crystal  symmetry  case  method  remark  result
Sc5Ge3(0001)/As2Se3(010)  -  -  ML-r2SCAN+rVV10 with HSE06 band edges  this method failed a lab check  electron barrier 1.15 eV
P4/mmm Sr2Nb5O9(001) on R-3c TeO3(0001), fit 2  -  -  ML-r2SCAN+rVV10  this method failed a lab check  work of separation 4.19 J/m²
amorphous Te–Al–Ge–O (21 at.% Te, 9.8 at.% Al, 4.2 at.% Ge and 65 at.% O)  -  -  ML-r2SCAN+rVV10  a learned potential made the glass  Young's modulus 55 GPa
amorphous GeAsSe (atomic ratio Ge:As:Se = 27:37:36)  -  -  ML-r2SCAN+rVV10  a learned potential made the glass  density 4.62 g/cm³
YGa contact on SiGe(110)  -  -  ML-r2SCAN with HSE06 band edges  this method failed a lab check  electron barrier 0.60 eV
intermetallic V2Re  I4/mmm  (213) slab  ML-DFT (r2SCAN)  -  work function 4.07 eV
CoO2 (cobalt dioxide)  P-3m1  cobalt-site vacancy  ML-r2SCAN+rVV10 with HSE06 band edges  further charges may be stable  transition level above valence band (+1/0) 1.11 eV
amorphous Ta59Ge23Sr11B7 oxide  -  -  ML-r2SCAN+rVV10  a learned potential made the glass  formation energy -2.76 eV/atom
Tl3Cu2HSeO6  P-1  (010) slab  ML-DFT (r2SCAN)  -  ionization potential 4.84 eV
Sr2Zn4SeS2O3  P2/m  -  ML-DD-r2SCANH with spin-orbit coupling  -  estimated band gap 3.78 eV
Sr2NbVO6  P1  -  ML-r2SCAN+U and HSE06  -  static dielectric constant 31.2
amorphous Bi–Sr–Y–O (20.9 at.% Bi, 13.7 at.% Sr, 8.1 at.% Y and 57.3 at.% O)  -  -  ML-r2SCAN+rVV10  a learned potential made the glass  Young's modulus 46.5 GPa
amorphous Si–Ca–O–N (29.8 at.% Si, 6.5 at.% Ca, 58.5 at.% O and 5.1 at.% N)  -  -  ML-DFT (r2SCAN)  a learned potential made the glass  static dielectric constant 5.86
ZrSiO4(110)/InGaZnO4(11-20)  -  -  ML-r2SCAN+rVV10  this method failed a lab check  work of separation 0.96 J/m²
intermetallic Co5Ga3  P-3m1  (0001) slab  ML-DFT (r2SCAN)  -  surface energy 1.66 J/m²
PdGeSe3  C2/m  antisite palladium on the germanium sublattice  ML-hybrid DFT (HSE06)  further charges may be stable  transition level above valence band (0/-1) 0.72 eV
YCuSe2  C2/m  Ni on Cu's site  ML-DD-RSH-CAM  further charges may be stable  transition level above valence band (+1/0) 1.15 eV
amorphous FeCaN (atomic ratio Fe:Ca:N = 85:8:7)  -  -  ML-DFT (r2SCAN)  a learned potential made the glass; the modulus is about 15% above a fully relaxed glass's  Young's modulus 111 GPa
C18H26N4O12Cd  P-1  -  ML-r2SCAN+rVV10  -  mean electron effective mass 10.1 electron masses
MgS/Al0.625Ga0.375As0.625P0.375 interface, pseudomorphic on GaAs(110)  -  -  ML-HSE06 + SOC  this method failed a lab check  hole barrier from the first layer into the second -2.27 eV
Eu14Fe7O27  Immm  neutral O vacancy, O-rich  ML-r2SCAN+U  -  formation energy 3.08 eV
phosphorene monolayer in contact with Nb(110)  -  -  ML-r2SCAN+rVV10  -  unrelaxed work of separation 5.18 J/m²
CuAl contact on SiGe(100)  -  -  ML-r2SCAN with HSE06 band edges  this method failed a lab check  electron barrier 0.67 eV
amorphous SiO2/HfO2 with an oxide layer of 50% Al and 50% Ge  -  -  ML-DFT (r2SCAN)  a learned potential made the glass; this method failed a lab check; the HfO2 is largely crystalline  threshold shift 0.121 V
intermetallic La3Ir2  R-3  -  ML-r2SCAN+rVV10  -  shear modulus 16.3 GPa
ZnSi2Bi2  P21/c  (011) slab  ML-r2SCAN+rVV10  -  work function 4.24 eV
crystalline IrPd on amorphous HfO2 with 4.5 O/nm² between them  -  -  ML-DFT (r2SCAN)  a learned potential made the glass; this method failed a lab check  effective work function 5.84 eV
ZnSc5S8 (zinc scandium sulfide)  F-43m  -  ML-rev-vdW-DF2  -  formation energy -1.86 eV per atom
La3BeVS7  P63  La migration by the interstitial mechanism, charge: 2, path: the easiest  ML-r2SCAN on a learned potential's paths  -  migration barrier 1.25 eV
P63/mmc Mg(0001) on Fd-3m CoCr2O4(111)  -  -  ML-r2SCAN+rVV10  this method failed a lab check  work of separation 1.94 J/m²
amorphous Si88Cr12 oxide  -  -  ML-DFT (r2SCAN)  a learned potential made the glass  formation energy -2.82 eV/atom
LiGaGe2N4  Pc  -  ML-hybrid DFT (HSE06)  -  formation energy -0.43 eV per atom